Estimated by a model fitted to DFT

Q: What does surrogate r2SCAN+rVV10 give for Ta₂Se (001) on WO₃ (001) (remark: this method failed a lab check: work of separation)?
A: The ideal work of separation is 0.4 J m⁻².